# Surrogate-model predictions for possibly hypothetical materials

- hexagonal SrZr6Al6HgO4 (P-62m): ML-r2SCAN meta-GGA estimated band gap 0.00 eV
- Hf8C2Er (C2/m): ML-r2SCAN meta-GGA plasma frequency 2.28 eV
- cubic PdGeCuGa (F-43m): ML-r2SCAN meta-GGA estimated band gap 0.00 eV
- film of Li2PdO2(001) (Immm) on MgF2(110) (P42/mnm), coincidence cell 2: ML-r2SCAN+rVV10 with HSE06 band edges valence offset (film less substrate) 5.15 eV
- monoclinic ScAsS3 (P21/m), (101) surface plane: ML-r2SCAN meta-GGA ionization energy 5.92 eV
- tetragonal CaIr2C (P4/mmm), (100) surface plane: ML-r2SCAN meta-GGA surface energy 1.45 J/m²
- TiTe2–single-layer MoSe2 interface: ML-r2SCAN+rVV10 unrelaxed work of separation 0.28 J/m²
- tetragonal ordered Mg0.8Zn0.2O (I4/m): ML-r2SCAN+rVV10 bulk modulus 178 GPa